# Learned estimates of DFT results for real and hypothetical materials

Formula & Space group & Functional & Direct absorption at 589 nm [per μm] \\
\hline
ordered KMg0.5Cd0.5Bi & P-4m2 & ML-r²SCAN+rVV10 shifted to the HSE06 gap & 19.4 \\